Estimates, from a fitted model

Table. ML-estimated stiffness coefficient C12 [gigapascals].
K1.84Tl0.16AgBiCl6: 20.3
B0.75Al0.25As: 64
Mg5N2F4: 78
La2Ti2Zn3H6O13: 83
CsBr0.7Cl0.3: 9.6
Ni0.928Ru0.0387Ga0.3333: 152
Ni0.47Fe0.53: 119
AgH: 61
Eu3TlF10: 44.2
V0.7125Fe0.2375O: 129
Ni0.21Os0.79: 234
MnNb9Cu2I25: 17.2
LiPCO4: 17.9
Sr0.79Ba0.21FeO3: 91
Cs7Sm2PbBr15: 8.6
Ar0.4Bi0.6: 17.3
NaTaS3 (No. 161): 29.8
Al0.36Pt3.64 (No. 221): 214
Ca8C (P42/mnm): 18.1
Cs2AgScCl6: 18.7
Ta0.1W0.9: 195
KMg13: 17.4
BaAgF3: 45.4
NaCuHCO4: 43.9